Machine-learning estimates for materials that may not exist

amorphous Ge18As3Se75La4 by ML-r2SCAN (remark: a learned potential made the glass) → static k value 9
amorphous silicon calcium oxynitride (Ca/(Si+Ca) = 0.03, N/(N+O) = 0.25) by ML-r2SCAN (remark: a learned potential made the glass) → static k value 5.2
amorphous Si0.56B0.38Ba0.06O1.75 by ML-r2SCAN (remark: a learned potential made the glass) → static k value 4.4
amorphous Te90In10 oxide by ML-r2SCAN (remark: a learned potential made the glass) → static k value 22